These calculated values have been blurred a little, so none is exact.

Modelling Mn migration by the vacancy mechanism in W (Im-3m, bcc, on W's site, paired with a vacancy of W) with approximate r²SCAN, one finds that the formation energy of a vacancy is 4.33 eV.
For a system consisting of vacancy-assisted diffusion of substitutional Mn on Mo sites in Mo (Im-3m, bcc), the approximate r²SCAN formation energy of a vacancy is about 2.55 eV.
In the approximate r²SCAN description of vacancy-assisted diffusion of substitutional Pd on Ni sites in Ni (Fm-3m, fcc), the formation energy of a vacancy is 1.31 eV.
Approximate r²SCAN predicts the formation energy of a vacancy for vacancy-assisted diffusion of substitutional Re on Ru sites in Ru (P63/mmc, hcp) to be about 2.5 eV.
Estimated formation energy of a vacancy for Sn migration by the vacancy mechanism in Ir (Fm-3m, fcc, on Ir's site, paired with a vacancy of Ir) (approximate r²SCAN): about 1.82 eV.
[approximate r²SCAN] The formation energy of a vacancy for Re migration by the vacancy mechanism in Al (Fm-3m, fcc, on Al's site, paired with a vacancy of Al) (remark: The lowest form has the vacancy as far from the guest as the definition allows, so they may repel, and be kept together only by the definition) is about 0.6 eV.
Approximate r²SCAN predicts the formation energy of a vacancy for Ta migration by the vacancy mechanism in Mo (Im-3m, bcc, on Mo's site, paired with a vacancy of Mo) to be about 3.3 eV.
